Neural-network predictions for possibly hypothetical materials (not simulated directly)

When the (11-22) surface of MgSi7C7 (space group P3m1) is calculated with ML-RPBE, the adsorption energy of O by RPBE is -0.77 eV.
When CaCd2F9Tl3 (space group P-3m1, No. 164) is calculated with ML-DFT (r2SCAN), the mean electron mass is 0.63 electron masses.
When tetragonal Pt2Si(101)/D8m W5Si3(100), fit 4 is calculated with ML-r²SCAN+rVV10 (remark: this method failed a lab check), the work of separation is 3.02 J/m².
When a neutral N monovacancy in Ca5N6Ti2 (space group C2/m, No. 12) (N-rich limit) is calculated with ML-DFT (r2SCAN), the defect formation energy is 3.49 eV.
When Ti–Al–B–H glass (31 at.% Ti, 23 at.% Al, 4 at.% B and 42 at.% H, density 2.419 g/cm³) is calculated with ML-r²SCAN+rVV10 (remark: a learned potential made the glass), the formation energy is -0.16 eV/atom.
When Ba4Sr5B6N12 (space group P-43m) is calculated with ML-hybrid DFT (HSE06), the estimated band gap is 3.15 eV.
When the (11-20) surface of SnO (space group P63mc) is calculated with ML-DFT (r2SCAN), the ionization potential is 5.11 eV.
We ran ML-r²SCAN+rVV10 with HSE06 band edges on the tetragonal ZnF2(101)/hexagonal MoSe2(0001) interface, fit 2 and found that its valence offset (film less substrate) is -4.06 eV.
When the Zn0.875Mg0.125S0.4375Se0.3125Te0.25–In0.125Al0.125Ga0.75As heterointerface (substrate: GaAs(001)) is calculated with ML-HSE06+SOC (remark: this method failed a lab check), the electron barrier from the first layer into the second is -0.22 eV.
When the (311) surface of Y2Au7Ag12 (space group Fd-3m) is calculated with ML-DFT (r2SCAN), the surface energy is 1.02 J/m².
We ran ML-DFT (r2SCAN) on the Sb3Pt/HfSiO4 interface, with 7 O/nm² at the interface (remark: a learned potential made the glass) and found that its unrelaxed work of separation is 1.47 J/m².
We ran ML-r²SCAN+rVV10 on cubic BaZrO3(110)/α-Ge3N4(10-10) (remark: this method failed a lab check) and found that its work of separation is 1.93 J/m².
When F6Li2MgZn (space group R3, No. 146) is calculated with ML-hybrid DFT (HSE06), the estimated band gap is 8.28 eV.
We ran ML-DFT (r2SCAN) on BaErO3 (space group C2/c, No. 15) and found that its mean electron mass is 1.08 electron masses.
When a (10-10)-oriented surface of AlAsCdSe (space group P3m1, No. 156) is calculated with ML-r²SCAN+rVV10, the surface energy is 0.64 J/m².
When S4SrY2 (space group Pnma, No. 62) (absolute temperature 300 K) is calculated with ML-DFT (r2SCAN), the isotopically pure lattice thermal conductivity is 2.56 W/(m K).
We ran ML-r²SCAN with HSE06's shift on Ge–Te–Se glass (60 at.% Ge, 9 at.% Te and 31 at.% Se) (remark: a learned potential made the glass; this method failed a lab check) and found that its estimated Tauc gap is 0.48 eV.
We ran ML-DFT (r2SCAN) on CsNb3O12PSn (space group P321, No. 150) and found that its energy of formation is -2.57 eV per atom.
We ran ML-hybrid DFT (HSE06) on Al5AsO10 (space group Pmn21, No. 31) and found that its estimated band gap is 5.63 eV.
When the Y0.8Ga0.2O1.5–SiGe interface is calculated with ML-r²SCAN with hybrid band edges (remark: a learned potential made the glass; this method failed a lab check), the electron barrier is 1.74 eV.
When AgF6O8Se2Zn2 (space group I-42d, No. 122) is calculated with ML-r²SCAN+rVV10, the hole mass is 5.4 m_e.
When C15H18INO (space group P-1, No. 2) is calculated with ML-DFT (r2SCAN), the static permittivity is 4.02.
We ran ML-r²SCAN+rVV10 on 1L ZrS2 contacted by Ta2Se and found that its unrelaxed work of separation is 0.43 J/m².
When a (10-13)-oriented surface of GaRh2Sc (space group P63/mmc, No. 194) is calculated with ML-DFT (r2SCAN), the work function is 3.98 eV.